Machine-learning estimates, not calculations

BaCu2O2 (100) [I41/amd] deposited on InGaO3 (0001) [P63/mmc] by ML-predicted r2SCAN+rVV10 → work of separation 1.12 J/m²
ZrH2 (112) [I4/mmm] deposited on Nb4O5 (100) [P42/nmc] by ML-predicted r2SCAN+rVV10 → work of separation 4.05 J/m²
BaNb7O9 (001) [P4/mmm] deposited on NdB6 (111) [Pm-3m] by ML-predicted r2SCAN+rVV10 → work of separation 1.06 J/m²
Ni3Se2 (10-11) [R32] deposited on Au (100) [Fm-3m] by ML-predicted r2SCAN+rVV10 → work of separation 1.49 J/m²